Estimates, from a fitted model

# ML-estimated E_g [eV]; ML-estimated formation enthalpy [eV/at.]
WSe₁.₅O₀.₅ is 1.5 -0.87
B₆PS₅Br is 2.8 -0.44
Li₂NiMn₀.₃Sn₂.₇S₈ is 1.2 -0.77
Cd₁₂Si₁₇(B₄O₂₉)₂ is 5.4 -2.62
SnGeSe₃ is 1.6 -0.38
Mn₀.₉₅Fe₀.₀₅Pb₂O₄ is 1.7 -1.49
Cu₀.₁Na₀.₉BiSe₂ is 0.67 -0.66
Bi₀.₈₉Dy₀.₁₁VO₄ is 2.7 -2.07
RbErV₄O₁₂ is 2.6 -2.66
In₂S₂.₉₇Se₀.₀₃ is 2.1 -0.74
La₁.₂Tb₀.₈Ge₂Se₇ is 1.5 -1.20
EuAs₀.₃₇P₀.₆₃O₄ is 3.3 -2.94
Sr2SbN3 is 1.8 -0.64
PH7C3S0.9Se0.1N2O4 is 3.6 -0.61
Ag₃Gd₂RbSe₅ is 1.7 -1.24
K₂TcCl₆ is 2.2 -1.61
Nd₄Ti(SeO)₄ is 0.41 -2.87
Te₀.₀₈MoSe₁.₉₂ is 1.5 -0.76
Sm2MoO5 (P21/c) is 0.9 -3.19
Cs2NaTlBr6 is 2.5 -1.48
La₅Cu₆.₃₃S₆.₄Se₀.₆O₄ is 2.2 -1.99
K₀.₉₇Ti₂Ag₀.₀₃BiO₆ is 3.3 -2.64
K₂RbH₈F₁₁ is 10.4 -2.09
Zn₀.₉₂Hg₀.₀₈O is 2.6 -1.68
Cs₂SnI₀.₁Cl₅.₉ is 4.4 -1.78
Mn0.99Sb0.01O is 3.8 -2.00
Hf0.8Ti0.2Mo2O8 is 3.1 -2.42
EuGe₂Se₄ is 1.7 -0.94
Mn0.15Cd0.85SnAs2 is 0.52 -0.14
Nb₁.₉₂V₀.₀₈Sn₂O₇ is 2.3 -2.33
Li₂PtC₄Br₂O₄ is 3.0 -1.01
InAl(BO₃)₂ is 5.8 -2.72